Approximate values from a learned model for materials that may not exist

an ML model of the study of adsorption in HSE06 (starting from r2SCAN's structures) predicts that a (0 0 1)-oriented surface of YZnGaO4 [C2/m, no. 12] has a HSE06-calculated fluorine adsorption energy ΔE_F of 1.9 eV.
ML-r2SCAN gives amorphous Al-N-Zr (35 at.% N and 6 at.% Zr, balance Al, 2.811 g/cm3) (remark: a learned potential made the glass) a low-frequency dielectric constant of 14.
ML-r2SCAN predicts that a (0 0 1)-oriented surface of Nb5Au [C2/m, no. 12] has a WF of 4.5 eV.
ML-r2SCAN predicts that Ti4RhZn [P4/mmm, no. 123] has an ωp of 3.3 eV.
ML-r2SCAN gives a (1 1 -1)-oriented surface of MnV6Cr3W12 [C2/m, no. 12] a WF of 4.1 eV.
ML-r2SCAN with HSE06 band edges gives Cu_Be in ordered BeTe0.6Se0.4 [I-4m2, no. 119] (remark: further charges may be stable) a (0/-) level relative to the valence band maximum of 0.7 eV.
ML-r2SCAN predicts that CsAlAs2O7 [P-1, no. 2] has a bulk modulus K of 58 GPa.
ML-PBEsol predicts that the (0001) surface of Co2Sn5Pd3 [R3m] has a WF of 4.5 eV.
ML-r2SCAN predicts that a-SiO2/a-HfO2 (oxide layer: 50% Nb + 50% Ra) (remark: a learned potential made the glass; this method failed a lab check; the HfO2 is largely crystalline) has a gate threshold voltage shift of -0.77 V.
ML-r2SCAN+rVV10 gives CuAu(101) deposited on ZrC(001) (remark: this method failed a lab check) an interfacial cleavage energy of 2.2 J/m^2.
ML-r2SCAN predicts that Nb2InCo8Pd [P-3m1, no. 164] has a shear modulus G of 64 GPa.
ML-r2SCAN+rVV10 predicts that λ-PrBO3 (remark: 4f levels left out) has a predicted VBM–CBM gap of 5.2 eV.
ML-r2SCAN gives Sb2Sr2Te5 [Pmna, no. 53] an ion-clamped dielectric constant (r²SCAN) of 13.
ML-r2SCAN+rVV10 with HSE06 band edges predicts that BaPdS2(010) on an InSiTe3(0001) substrate has a band offset VBM(BaPdS2) − VBM(InSiTe3) of 0.2 eV.
ML-r2SCAN+rVV10 predicts that PdSb2F12 [P-1, no. 2] has a mh* of 25 m_0.
ML-HSE06 with spin–orbit coupling predicts that the interface of In0.5625Al0.4375P with GaAs0.9375P0.0625, pseudomorphic on GaSb(001) (remark: this method failed a lab check) has a band offset CBM(GaAs0.9375P0.0625) − CBM(In0.5625Al0.4375P) of -0.6 eV.
ML-r2SCAN gives CoW deposited on a-HfO2, interfacial oxygen 4.5 nm⁻² (remark: a learned potential made the glass; this method failed a lab check) an effective gate work function φm,eff of 4.6 eV.
ML-r2SCAN gives the (105) surface of Nb9CrMo3O9 [I4mm] a H adsorption energy (r2SCAN) of -1.0 eV.
ML-r2SCAN+rVV10 predicts that Sn6PTe3Ba2 [P3m1, no. 156] has an E_f of -0.6 eV/atom.
ML-r2SCAN+rVV10 gives Tl(0001) deposited on Al-terminated LiAlO2(101) (remark: this method failed a lab check) an interfacial cleavage energy of 0.7 J/m^2.
ML-r2SCAN+rVV10 with HSE06 band edges gives Pd4S(001)/ferroelectric orthorhombic HfO2(100) (remark: this method failed a lab check) an n-type Schottky barrier of 2.2 eV.
ML-r2SCAN+U+rVV10 predicts that CoAc2F8 [Amm2, no. 38] has a bulk modulus K of 84 GPa.
ML-r2SCAN+rVV10 predicts that a (0001)-oriented surface of CF3 [R3m, no. 160] has a specific surface energy of 0.1 J/m^2.
ML-r2SCAN+U and HSE06 predicts that FeSb3(PO4)6 [R3, no. 146] has an electronic dielectric constant of 2.8.
ML-r2SCAN gives Al in dilute solid solution in Nb a solution energy E_sol (elemental solute reference) of -0.7 eV.
ML-r2SCAN predicts that SiBAsO6 [C2, no. 5] has a static dielectric constant of 5.3.
ML-r2SCAN gives Nb3Ti deposited on a-HfO2, interfacial oxygen 2 nm⁻² (remark: a learned potential made the glass; this method failed a lab check) an effective gate work function φm,eff of 3.8 eV.
ML-r2SCAN with HSE06 band edges predicts that N on S's site in Ag8GeS6 [Pna21] (in the growth that favours it most) (remark: further charges may be stable) has a defect formation energy at mid-gap of 3.3 eV.
ML-r2SCAN+rVV10 predicts that NiSb2Se4 [C2/m, no. 12] has an effective mass of electrons of 1.1 m_0.
ML-r2SCAN gives Y2MgO4 [P-3m1, no. 164] an effective mass of electrons of 0.7 m_0.
ML-DD-RSH-CAM predicts that O_i in Li2O2 [Pnma, no. 62] (remark: further charges may be stable) has a (0/-) level relative to the valence band maximum of 4.4 eV.
ML-HSE06 gives Bi2NiSe4 [P2_1/m, no. 11] a mh* of 0.8 m_0.